As for Cr3CI5 [#2], its ML-estimated S-wave velocity is 1.44 km/s.